Estimates for ideal, clean interfaces

| formula | theory | remark | work of separation [J/m2] |
|---|---|---|---|
| As (0001) on CuAl2 (211) | surrogate r²SCAN+rVV10 | - | 0.87 |
| P-3m1 PdTe2(0001) on Pnma Sr3SiO(100) | surrogate r²SCAN+rVV10 | this method failed a lab check: work of separation | 1.39 |
| TaTe2 (20-1) on CeO2 (111) | surrogate r²SCAN+rVV10 | this method failed a lab check: work of separation | 0.45 |
| PtCoO2 (01-12) on BaTe2 (101) | surrogate r²SCAN+rVV10 | this method failed a lab check: work of separation | 1.55 |
| Pm-3m TmMg(100) on Fm-3m LaMg3(111) | surrogate r²SCAN+rVV10 | - | 1.99 |
| Cu (100) on CaH2 (001) | surrogate r²SCAN+rVV10 | this method failed a lab check: work of separation | 1.28 |
| LaMg (110) on CoGe2 (110) | surrogate r²SCAN+rVV10 | - | 2.73 |
| Ti (10-10) on FeRh (100) | surrogate r²SCAN+rVV10 | - | 4.55 |
| TbHg (110) on Ta2B (101) | surrogate r²SCAN+rVV10 | - | 3.12 |
| Rh (111) on CaHI (001) | surrogate r²SCAN+rVV10 | this method failed a lab check: work of separation | 0.62 |
| BaSiN2 (010) on GeSe (001) | surrogate r²SCAN+rVV10 | - | 0.44 |
| P42/mnm MoO2(101) on R-3m PdCoO2(0001) | surrogate r²SCAN+rVV10 | - | 3.19 |